Estimated by a model fitted to DFT

With ML-estimated r2SCAN+rVV10, we obtain for Pm-3m ErMg(110) on Pm-3m TbHg(111) an interface separation energy of 2.16 J/m².
Calculations on rhombohedral LiPb (11-20) grown on cubic FeRh (110) with ML-estimated r2SCAN+rVV10 yield an interface separation energy of 2.08 J/m².
Calculations on P63/mmc NiSb(10-11) on P4/mmm BaNb7O9(001) with ML-estimated r2SCAN+rVV10 yield an interface separation energy of 1.43 J/m².
Calculations on hexagonal MoC (11-20) grown on cubic Mo (110) with ML-estimated r2SCAN+rVV10 yield an interface separation energy of 5.24 J/m².
With ML-estimated r2SCAN+rVV10, we obtain for cubic Cu (100) grown on orthorhombic Ga (111) an interface separation energy of 2.43 J/m².
With ML-estimated r2SCAN+rVV10, we obtain for tetragonal Mn2Au (110) grown on tetragonal Mo3B2 (110) an interface separation energy of 3.93 J/m².
Calculations on Cmcm ZrGe2(010) on I4/m Nb5Te4(110) with ML-estimated r2SCAN+rVV10 yield an interface separation energy of 1.49 J/m².
Calculations on cubic Rh (110) grown on cubic ErMg (111) with ML-estimated r2SCAN+rVV10 yield an interface separation energy of 4.7 J/m².
Calculations on orthorhombic Pt3Ge2 (101) grown on rhombohedral CaMgC2O6 (10-14) with ML-estimated r2SCAN+rVV10 (remark: this method failed a lab check: work of separation) yield an interface separation energy of 0.48 J/m².
With ML-estimated r2SCAN+rVV10, we obtain for tetragonal Ti5Se4 (110) grown on cubic ThRh3 (110) an interface separation energy of 2.7 J/m².
Calculations on monoclinic Ni3Sn4 (100) grown on orthorhombic K2PtS2 (001) with ML-estimated r2SCAN+rVV10 (remark: this method failed a lab check: work of separation) yield an interface separation energy of 0.43 J/m².
With ML-estimated r2SCAN+rVV10, we obtain for rhombohedral Ni3S2 (10-11) grown on tetragonal SrHCl (001) (remark: this method failed a lab check: work of separation) an interface separation energy of 0.69 J/m².